{"compound": "Al2Te2S", "space_group": "P21/c", "method": "ML-DFT-HSE06", "predicted band gap Eg [eV]": 2.92}
{"compound": "Ni3V9GeSe2S12", "space_group": "No. 1", "method": "ML-DFT-r2SCAN", "E_form [eV/atom]": -0.98}